Q: What does ML-DFT-r2SCAN give for Au and Os on each other's sites in Sc5Os4Au in P4/mmm (charge: 0)?
A: The formation energy of a close antisite pair is -0.11 eV.

Task: estimate the ML-DFT-r2SCAN result for the (111) facet of SrAlO4 in C2/c (from the bulk band edges).
Answer: ionization potential 5.35 eV

Task: estimate the ML-DFT-r2SCAN result for LaZr2NiAg2Pb3 in Amm2.
Answer: modulus of elasticity in shear 39.5 GPa

Q: What does ML-r2SCAN with HSE06's shift give for amorphous Al50Zr39La11 oxynitride with 39% N (remark: a learned potential made the glass; this method failed a lab check)?
A: The predicted optical band gap Eg from the Tauc plot is 3.67 eV.

Q: What does ML-DFT-r2SCAN give for Ti3W4B8 in P42mc?
A: The ωp is 3.53 eV.

Task: estimate the ML-DFT-r2SCAN result for the (110) facet of Er3KN in Pm-3m.
Answer: E_vac − EF 2.67 eV

Q: What does ML-DFT-r2SCAN give for TaNi5Zn2 in I4/mmm?
A: The compression modulus is 200 GPa.

Q: What does ML-r2SCAN+rVV10 with HSE06 band edges give for a Rh(110) (Fm-3m) contact to BaTiO3(11-20) (R3m) (remark: this method failed a lab check)?
A: The φBn is 0.58 eV.

Q: What does ML-HSE06 + spin-orbit coupling give for the In0.4375Ga0.5625As0.625P0.375/InAs heterojunction on GaAs(001) (remark: this method failed a lab check)?
A: The valence-band offset (In0.4375Ga0.5625As0.625P0.375 minus InAs) is -0.39 eV.

Task: estimate the ML-DD-r2SCANH with spin-orbit coupling result for Gd4SbO4I in Cmmm.
Answer: predicted band gap 1.68 eV

Q: What does ML-DFT-r2SCAN give for amorphous Sr54Si37Ti9 oxynitride with 20% N (remark: a learned potential made the glass)?
A: The predicted band gap (tail states included) is 2.88 eV.

Q: What does ML-r2SCAN+rVV10 give for ScSbSe3 in P21/c?
A: The compression modulus is 27.7 GPa.